tetragonal Ni₂SrNbO₆ (I4/m) | ML-r2SCAN meta-GGA | calculated density 5.81 g/cm³
tetragonal potassium cuprate(III) (KCuO₂) (I4̄2d) | ML-r2SCAN+U | mean atomic volume 15.7 A^3/atom